formula  space group  theory  result
Al(111) coating on LaScO₃(001) (orthorhombic perovskite type)  -  ML-r2SCAN+rVV10 with HSE06 band edges  electron injection barrier 1.71 eV
Ba7Ca14CoSn8  I4/mmm  ML-r²SCAN  predicted band-gap energy 0.00 eV
ScZn on AlGaAs2(001)  -  ML-r²SCAN  interfacial energy per unit area (γ_int) -0.54 J/m2
RbHg2VI8  P-1  ML-r2SCAN+rVV10  hole effective mass 3.07 m_e